compound & space group & theory & reflectance (dip in reflectance) [%] \\
\hline
rhombohedral CrSnSe2 & #166 & ML-DFT (r2SCAN) & 38.6 \\
orthorhombic V2CrRu3 & #65 & ML-DFT (r2SCAN) & 59.6 \\
tetragonal MgZnAl2 & #139 & ML-DFT (r2SCAN) & 77.6 \\
tetragonal Ho3MgZn5Cd9 & #139 & ML-DFT (r2SCAN) & 59.3 \\